Output of a DFT surrogate for possibly hypothetical materials (not simulated directly).

Zr5Ge3 (No. 193) was studied in ML-r2SCAN, where its average linear thermal expansion coefficient at 300 K equals 7.8 10⁻⁶/K.

CoWTe4 (No. 11) was studied in ML-r2SCAN, quasi-harmonic to first order, where its r2SCAN-calculated average linear thermal expansivity at T = 300 K equals 13.1 10⁻⁶/K.

Within ML-r2SCAN, TaSn3 (I4/mmm) is found to have an average linear thermal expansion coefficient at 300 K of 11.8 10⁻⁶/K.

Within ML-r2SCAN+rVV10, CsCuWTe4 (No. 14) is found to have an average linear thermal expansion coefficient at 300 K of 22.2 10⁻⁶/K.